A fitted model's guesses for real and hypothetical materials (not simulated directly).

ML-r2SCAN meta-GGA run on face-centered cubic Tl finished: B0 = 31.5 GPa
ML-r2SCAN meta-GGA run on LaAuO3 (space group Pnma) finished: B0 = 109 GPa
ML-r2SCAN+U run on Zn2Ga2O5 (space group Pna21) finished: B0 = 151 GPa
ML-r2SCAN meta-GGA run on CaPt9Sn2 (space group Amm2) finished: B0 = 189 GPa